According to ML-r2SCAN, a (112̄1)-oriented surface of Cd2 F12 Li2 Lu1 Nd1 (space group #143) has a surface formation energy of 0.71 J/m².
According to ML-r2SCAN, the (130) surface of Pd5Tl3 (space group Cmcm) has a surface formation energy of 0.94 J/m².
According to ML-r2SCAN, a (010)-oriented surface of Ru4 Si2 Y1 (space group #58) has a surface formation energy of 2.15 J/m².
According to ML-r2SCAN, a (001)-oriented surface of Ca2 Ge1 In1 (space group #38) has a surface formation energy of 0.59 J/m².